## MgAs<sub>2</sub>O<sub>6</sub> [C2/c], As vacancy
ML-DFT-HSE06 results
remark: further charges may be stable
(0/+1) CTL above the VBM: 2.01 eV

## ZnSnP<sub>14</sub> (zinc tin phosphide) [Pnma], S on the P site
ML-r2SCAN with HSE06 band edges results
remark: further charges may be stable
(0/+1) CTL above the VBM: 1.43 eV

## cubic ZrOS, Cl on the O site
ML-r2SCAN with HSE06 band edges results
remark: further charges may be stable
(0/+1) CTL above the VBM: 3.40 eV

## strontium vanadate chlorapatite (Sr<sub>5</sub>V<sub>3</sub>O<sub>12</sub>Cl), O vacancy
ML-r2SCAN with HSE06 band edges results
remark: further charges may be stable
(0/+1) CTL above the VBM: 4.06 eV

## Zn<sub>2</sub>WO<sub>4</sub> (zinc tungsten oxide) [C2/c], F on the O site
ML-DFT-HSE06 results
remark: further charges may be stable
(0/+1) CTL above the VBM: 0.85 eV

## WSeS [P-6m2], W vacancy
ML-r2SCAN+rVV10 with HSE06 band edges results
remark: further charges may be stable
(0/+1) CTL above the VBM: 0.25 eV

## FePS [P2<sub>1</sub>/c], interstitial H atom
ML-r2SCAN with HSE06 band edges results
remark: further charges may be stable
(0/+1) CTL above the VBM: 0.96 eV

## WN<sub>2</sub> (tungsten nitride) [Fd-3m], O on the N site
ML-r2SCAN with HSE06 band edges results
remark: further charges may be stable
(0/+1) CTL above the VBM: 1.39 eV

## Cu<sub>2</sub>CdGeTeSe<sub>3</sub> [Cm], Se vacancy
ML-r2SCAN+rVV10 with HSE06 band edges results
remark: further charges may be stable
(0/+1) CTL above the VBM: 0.17 eV

## LiCaMg<sub>3</sub>N<sub>3</sub> (lithium calcium magnesium nitride) [R3m], N self-interstitial
ML-DFT-HSE06 results
remark: further charges may be stable
(0/+1) CTL above the VBM: 1.44 eV

## BN [P6<sub>3</sub>/mmc], S on the N site
ML-PBE0 results
remark: further charges may be stable
(0/+1) CTL above the VBM: 4.55 eV

## Mg3BeS4 [P-43m], S on Be's site
ML-DFT-HSE06 results
remark: further charges may be stable
(0/+1) CTL above the VBM: 1.11 eV

## Co<sub>2</sub>Ge<sub>3</sub>Te<sub>3</sub> [R-3], I on the Te site
ML-r2SCAN with HSE06 band edges results
remark: further charges may be stable
(0/+1) CTL above the VBM: 1.01 eV

## SiO<sub>2</sub> [P1], O vacancy
ML-DD-RSH-CAM results
remark: further charges may be stable
(0/+1) CTL above the VBM: 4.32 eV

## SrGa<sub>2</sub>As<sub>2</sub> (strontium gallium arsenide) [P2/m], O on the As site
ML-DFT-HSE06 results
remark: further charges may be stable
(0/+1) CTL above the VBM: 0.24 eV

## Au<sub>2</sub>O(SeO<sub>3</sub>)<sub>2</sub> [Pba2], Cl on the O site
ML-DFT-HSE06 results
remark: further charges may be stable
(0/+1) CTL above the VBM: 1.98 eV